# Surrogate-model predictions for possibly hypothetical materials (not calculations)

When the (21-34) surface of Nb15Zn3Mg2 in R-3 is calculated with ML-DFT (r2SCAN), the surface energy γ is 2.06 J m⁻².
We ran ML-DFT (r2SCAN) on YCo$_{4}$As$_{2}$ in No. 136 and found that its average linear thermal expansion coefficient at 300 K is 13.1 ppm/K.
We ran ML-DFT (r2SCAN) on a dilute solid solution of germanium in body-centered cubic Nb and found that its solution energy referenced to the solute's elemental chemical potential is -1.02 eV.
We ran ML-DFT (r2SCAN) on a (10$\bar{1}$)-oriented surface of Ca$_{4}$MgIn in No. 12 and found that its E$_{ad}$ of S using r²SCAN is -3.34 eV.
When a (31$\bar{2}$)-oriented surface of Na$_{7}$Y$_{5}$ in No. 12 is calculated with ML-r2SCAN+rVV10, the surface energy γ is 0.48 J m⁻².
We ran ML-r2SCAN+U on K$_{2}$LiVCl$_{6}$ in No. 12 and found that its CBM effective mass is 11.4 m₀.
We ran ML-r2SCAN+U on Sr$_{2}$In$_{7}$O$_{11}$ in No. 12 and found that its K$_{0}$ is 112 GPa.
We ran ML-DFT (r2SCAN) on Re2Co5Pd8 in I4/m and found that its K$_{0}$ is 203 GPa.
When a (1$\bar{1}$1)-oriented surface of NiCo$_{2}$F$_{8}$ in No. 1 (from the bulk band edges) is calculated with ML-r2SCAN+U, the ionization potential is 9.46 eV.
We ran ML-r2SCAN+rVV10 with HSE06 band edges on ZnO(0001)B covered by Ca$_{2}$Ta$_{2}$O$_{7}$(100), lattice match 3 and found that its valence band offset ΔE$_{v}$ (positive if lower in ZnO) is 0.99 eV.
When a (301)-oriented surface of Ba$_{2}$InGa$_{2}$ in No. 127 is calculated with ML-DFT (r2SCAN), the workfunction is 2.65 eV.
We ran ML-r2SCAN+rVV10 on a (31$\bar{1}$)-oriented surface of BiS$_{2}$ in No. 12 and found that its surface energy γ is 0.47 J m⁻².
When In$_{3}$PtGa$_{2}$ in No. 10 is calculated with ML-DFT (r2SCAN), the plasma frequency is 5.97 eV.
We ran ML-r2SCAN+U+rVV10 on a (112)-oriented surface of Ce$_{2}$AcUO$_{8}$ in No. 47 and found that its ionization potential is 5.06 eV.
We ran ML-HSE06+SOC on the Si$_{1-x}$Ge$_{x}$ (x = 0.875)/Si$_{1-x}$Ge$_{x}$ (x = 0.46875) heterojunction (substrate: Si$_{0.625}$Ge$_{0.375}$(001)) (remark: this method failed a lab check) and found that its valence band offset ΔE$_{v}$ (positive if lower in Si$_{0.53125}$Ge$_{0.46875}$) is 0.44 eV.
We ran an ML model of the study of a defect (r2SCAN, against HSE06's band edges, with one trapped carrier's self-interaction removed) on Au on Zr's site in Zr3O3N2 in Cmcm (remark: further charges may be stable) and found that its ΔH$_{f}$ of the defect at E$_{F}$ = E$_{VBM}$ + E$_{g}$/2 in its most favorable growth limit is 5.11 eV.